CuZn (110) coating on polar orthorhombic hafnia-structured ZrO2 (110) by ML-r2SCAN+rVV10 with HSE06 band edges => n-type Schottky barrier 2.05 eV
glassy Ge9As6Se79S6 by ML-r2SCAN meta-GGA (remark: a learned potential made the glass) => ε(0) 8.1
tetragonal SrAc2S4 (strontium actinium sulfide) (space group I-42d), (211)-oriented surface by ML-r2SCAN meta-GGA => surface energy 0.75 J m⁻²
monoclinic Ti4Ta4Mo3 intermetallic (space group C2/m) by ML-r2SCAN meta-GGA => B0 176 GPa